* InAs1−xPx (x = 0.6875)/In0.8125Ga0.1875As0.75P0.25, (110) orientation, at the in-plane lattice constant of InP: ML-HSE06+SOC (remark: this method failed a lab check) valence band offset of InAs0.3125P0.6875 with respect to In0.8125Ga0.1875As0.75P0.25 -0.2 eV
* SbAs3Te6 (space group Cm, No. 8), temperature: 300: ML-r2SCAN average LTC at 300 K excluding isotope scattering, from r2SCAN Boltzmann transport calculations 1.0 W m-1 K-1
* LiCu3HfS4 (space group P-43m, No. 215), Fe substitutional on Cu (Fe_Cu): ML-r2SCAN with HSE06 band edges (remark: further charges may be stable) (0/-) charge transition level above the VBM 2.8 eV
* Pb5Cu10Hg3Zn2S20 (space group C2), (30-2) surface: ML-r2SCAN specific surface energy 0.4 J m-2